Learned estimates of DFT results for possibly hypothetical materials.

Compound	Symmetry	Functional	Electron effective mass m* [m₀]
Ca$_2$VS$_3$F$_2$	Pnma	ML-r²SCAN	7
Fe$_3$Ni$_2$Ge$_4$BiO$_{15}$	C2/c	ML-r2SCAN+U	2.1
Ba$_3$Sr$_2$CaTi$_3$F$_{18}$	Imm2	ML-r2SCAN+U	12
CuC$_3$N$_3$H$_4$Cl	C2/m	ML-r2SCAN+rVV10	3
lanthanum gold selenide (LaAu$_3$Se$_2$)	C2/c	ML-r2SCAN+rVV10	0.4
C$_9$H$_{18}$Sn$_2$Te	P2$_1$	ML-r2SCAN+rVV10	1.8
MgGe$_3$Br$_8$	R$\bar{3}$m	ML-r2SCAN+rVV10	0.5
SnGeO$_3$	P2$_1$/c	ML-r2SCAN+rVV10	0.7
thallium molybdenum bromide (TlMoBr$_6$)	C2/c	ML-r2SCAN+U+rVV10	1.4
rubidium barium magnesium fluoride (RbBa$_2$Mg$_2$F$_9$)	R3m	ML-r²SCAN	0.5
NaCaInBr6	P-31c	ML-r2SCAN+rVV10	0.8
thallium hafnium molybdenum oxide (Tl$_2$HfMo$_3$O$_{12}$)	R32	ML-r2SCAN+U	4
MgMn7BeCu7O16	R-3m	ML-HSE06 with spin-orbit coupling where it matters, over all directions	0.9
Ba10(PO4)6S	I41/amd	ML-r²SCAN	1.6
Ac$_6$TeO$_{12}$	R$\bar{3}$	ML-r²SCAN	0.6
sodium platinum rhodium sulfide (Na$_2$PtRh$_2$S$_6$)	C2/m	ML-r²SCAN	0.9
thallium cadmium platinum fluoride (Tl$_2$CdPtF$_6$)	Fm$\bar{3}$m	ML-r²SCAN	0.6
Rb2Pt3Se4	Fmmm	ML-r2SCAN+rVV10	0.8
cesium thallium iron bromide (CsTlFe$_2$Br$_8$)	P$\bar{1}$	ML-r2SCAN+U+rVV10	27
potassium beryllium oxide (K$_6$Be$_8$O$_{11}$)	P$\bar{1}$	ML-r²SCAN	0.5
Cs$_6$H$_4$S	Cmcm	ML-r2SCAN+rVV10	0.8
potassium strontium osmium sulfide (K$_3$Sr$_2$OsS$_6$)	C2/m	ML-r²SCAN	5
Mg$_2$Ag$_2$Sn$_5$Te$_8$Se	P1	ML-r2SCAN+rVV10	0.4
C$_{16}$H$_{40}$Br$_6$Mg$_4$O$_5$	I$\bar{4}$	ML-r2SCAN+rVV10	0.8